SiIr5Pt2 in I4/mmm, tetragonal by ML-r²SCAN -> max. atomic-sphere spin moment m_s 0.32 Bohr magnetons
AlMn in P21/m, monoclinic by ML-r²SCAN -> max. atomic-sphere spin moment m_s 3.28 Bohr magnetons
Sn2NiCo4Sc5La in R3m, rhombohedral by ML-r²SCAN -> max. atomic-sphere spin moment m_s 1.32 Bohr magnetons
Mn13Y10C18 in I-43m, cubic by ML-r²SCAN -> max. atomic-sphere spin moment m_s 2.20 Bohr magnetons
Co4Mn3Ge in Pmmm, orthorhombic by ML-r²SCAN -> max. atomic-sphere spin moment m_s 3.27 Bohr magnetons
NiHf(PO4)2 in P21/m by ML-r²SCAN+U -> max. atomic-sphere spin moment m_s 1.72 Bohr magnetons
CoRu2O4 in Pnma by ML-r²SCAN -> max. atomic-sphere spin moment m_s 2.35 Bohr magnetons
USi2C in Pmma, orthorhombic by ML-r²SCAN -> max. atomic-sphere spin moment m_s 1.52 Bohr magnetons
HoCuSi in P63/mmc by ML-r²SCAN (remark: 4f moments left out) -> max. atomic-sphere spin moment m_s 0.16 Bohr magnetons
Ag2MoHf6 in P-62m, hexagonal by ML-r²SCAN -> max. atomic-sphere spin moment m_s 0.24 Bohr magnetons
U3CuO10 in P-1, triclinic by ML-r²SCAN+U -> max. atomic-sphere spin moment m_s 0.74 Bohr magnetons
Zn2Mn3Mg3Si in P-1, triclinic by ML-r²SCAN -> max. atomic-sphere spin moment m_s 3.58 Bohr magnetons
V6TcIn2 in P-62m by ML-r²SCAN -> max. atomic-sphere spin moment m_s 1.41 Bohr magnetons
MnW4C2S4 in P2/m by ML-r²SCAN -> max. atomic-sphere spin moment m_s 4.08 Bohr magnetons
Pd9NiV2 in P4/mmm, tetragonal by ML-r²SCAN -> max. atomic-sphere spin moment m_s 1.64 Bohr magnetons
MnLa2O6 in C2/c, monoclinic by ML-r²SCAN+U -> max. atomic-sphere spin moment m_s 0.87 Bohr magnetons
Mn2K2Si2O7 in P4mm, tetragonal by ML-r²SCAN+U -> max. atomic-sphere spin moment m_s 4.11 Bohr magnetons
SrNi(SO3)2 in C2/c by ML-r²SCAN+U -> max. atomic-sphere spin moment m_s 1.70 Bohr magnetons
CdFe2C in R-3m, rhombohedral by ML-r²SCAN -> max. atomic-sphere spin moment m_s 2.11 Bohr magnetons
BaNdCuO5B in P4bm, tetragonal by ML-r²SCAN+U (remark: 4f moments left out) -> max. atomic-sphere spin moment m_s 0.61 Bohr magnetons
Sr3MnNb2O9 in P-3m1 by ML-r²SCAN+U -> max. atomic-sphere spin moment m_s 4.18 Bohr magnetons
Fe4TiB4 in P42/n, tetragonal by ML-r²SCAN -> max. atomic-sphere spin moment m_s 1.36 Bohr magnetons
Cr6GaCu8MoO17 in P-1 by ML-r²SCAN+U -> max. atomic-sphere spin moment m_s 2.51 Bohr magnetons
Pb2Mn3In2O2 in I4/mmm by ML-r²SCAN -> max. atomic-sphere spin moment m_s 3.85 Bohr magnetons